Neural-network predictions for possibly hypothetical materials (not simulated directly).

| compound | symmetry | system | theory | valence band maximum below the vacuum level [eV] |
|---|---|---|---|---|
| potassium aurate(III) | No. 63 | (010)-oriented surface | ML-r2SCAN | 3.57 |
| sodium magnesium tin arsenide Na2Mg7Sn2As8 | No. 2 | (10-1)-oriented surface | ML-r2SCAN+rVV10 | 4.18 |
| AgInGeSe4 | I-4 | (100) surface | ML-r2SCAN+rVV10 | 5.98 |
| beryllium molybdenum oxide Be4MoO7 | No. 29 | (100)-oriented surface | ML-r2SCAN | 7.51 |